# Machine-learning estimates for real and hypothetical materials (not calculations)

Formula	Symmetry	Method	ε$_{2}$^inter(5 eV)
Cu$_{3}$Sr$_{2}$Zn$_{5}$	P-4m2, tetragonal	ML-DFT-r2SCAN	3.87
IrTaTi$_{2}$	P4/mmm, tetragonal	ML-DFT-r2SCAN	13.2
CoSe$_{4}$Ti	P2/m, monoclinic	ML-r2SCAN+rVV10	6.94
LaRu2Mn2	P4/nmm	ML-DFT-r2SCAN	7.69
Si$_{5}$Ti$_{6}$	P6$_{3}$/mmc, hexagonal	ML-DFT-r2SCAN	12.0
Cu$_{4}$Sc$_{2}$Si$_{4}$Y	Immm, orthorhombic	ML-DFT-r2SCAN	9.8
Ta3WNi2	Fmm2	ML-DFT-r2SCAN	13.3
La2Mg3Cu2	C2/m	ML-DFT-r2SCAN	4.98